Surrogate-model predictions

When interstitial F and the C-on-N substitution side by side in wurtzite GaN is calculated with ML-predicted HSE06, the binding energy for E_F pinned at the conduction band's bottom is -0.46 eV.